| Compound | Space group | Case | Functional | Formation energy of a pair of neighbouring anti-site defects [eV] |
|---|---|---|---|---|
| magnesium metaniobate | Pbcn | pair of Mg_Nb and Nb_Mg antisite defects, charge: 0 | ML-r2SCAN | 1.39 |
| C16H15NO2 | P1 | C and N on each other's sites, charge: 0 | ML-r2SCAN | 0.67 |
| TaTi | I41/amd | pair of Ti_Ta and Ta_Ti antisite defects, charge: 0 | ML-r2SCAN | -0.03 |
| yttrium oxyorthogermanate | Pnma | pair of Ge_Y and Y_Ge antisite defects, charge: 0 | ML-r2SCAN | 3.58 |
| Na5Tb4Pd4O16F | I-4 | pair of Na_Tb and Tb_Na antisite defects, charge: 0 | ML-r2SCAN | 0.84 |
| NiGe | P213 | Ni and Ge on each other's sites, charge: 0 | ML-r2SCAN | 1.55 |
| CePtSn | Pmmn | pair of Sn_Pt and Pt_Sn antisite defects, charge: 0 | ML-r2SCAN | 1.66 |
| Fe2CoRhSe8 | P-3m1 | pair of Co_Fe and Fe_Co antisite defects, charge: 0 | ML-r²SCAN+rVV10 | 0.03 |